Surrogate-model predictions

SnO (P4/nmm), +1 state of the interstitial Cr atom, tetragonal; ML-estimated r2SCAN; migration barrier: 0.63 eV
GeO2, vacancy-assisted Ba on Ge sites (with V_Ge) with charge -6, rutile; estimated r2SCAN; migration barrier: 2.69 eV